Machine-learning estimates, not calculations

Compound, Case, Method, Neutral-state association energy [eV]
4H-SiC, B_Si-F_C pair, ML-HSE06, 4.21